Surrogate-model predictions

{"compound": "wurtzite GaN", "space_group": "P63mc", "system": "P substituting for Ga next to Sc on the Ga site", "method": "ML-estimated HSE06", "association energy for P_Ga(+2) + Sc_Ga(0) → P_Ga–Sc_Ga(+2) [eV]": 0.19}
{"compound": "monoclinic ZrO2", "system": "Mn on the Zr site paired with Ta substituting for Zr", "method": "surrogate HSE06", "neutral binding energy [eV]": 2.87}
{"compound": "monoclinic HfO2", "system": "single Ti atom replacing Hf as a nearest neighbour of substitutional P on the O site", "method": "estimated HSE06", "binding energy (positive if they attract) (between neutral defects) [eV]": 0.76}
{"compound": "rock-salt MgO", "system": "interstitial K directly beside a single Na interstitial", "method": "estimated HSE06", "binding energy (positive if they attract) (K_i(+1) + Na_i(+1) + 2 e⁻ → K_i–Na_i(0)) [eV]": -0.09}
{"compound": "α-Al2O3", "space_group": "R-3c", "system": "vacant oxygen site next to interstitial copper", "method": "surrogate HSE06", "binding energy (attraction positive) for v_O(+2) + Cu_i(+2) → v_O–Cu_i(+4) [eV]": -1.04}
{"compound": "silicon", "system": "complex of substitutional Al on the Si sublattice and interstitial N", "method": "ML-estimated HSE06", "binding energy (positive if they attract) (Fermi level at the valence band's top) [eV]": 1.15}
{"compound": "4H-SiC", "system": "P on Si's site next to a vacancy of C", "method": "ML-predicted HSE06", "binding energy (positive if they attract) (Fermi level at the conduction band's bottom) [eV]": 2.44}
{"compound": "In2O3", "space_group": "Ia-3", "system": "Pd migration by the interstitial mechanism, bixbyite, charge 0", "method": "estimated HSE06", "rate-limiting migration barrier [eV]": 0.77}
{"compound": "zinc-blende ZnS", "system": "F substituting S and migrating via a S vacancy in the +3 charge state", "method": "ML-r2SCAN", "energy barrier for diffusion (excluding formation) [eV]": 1.68}
{"compound": "zinc-blende BAs", "system": "B monovacancy with one O atom in an interstitial position as its nearest neighbour", "method": "estimated HSE06", "remark": "shallow levels aren't counted", "transition level above valence band (0/-1) [eV]": 0.66}
{"compound": "zircon, ZrSiO4", "system": "diffusing Sb interstitials in the -1 charge state", "method": "ML-estimated r2SCAN", "energy barrier for diffusion (excluding formation) [eV]": 0.49}
{"compound": "anatase TiO2", "space_group": "I41/amd", "system": "complex of Ca at a Ti site and substitutional S on the O sublattice", "method": "surrogate HSE06", "remark": "shallow levels aren't counted", "charge transition level (+6/+4) below the conduction band minimum [eV]": 2.27}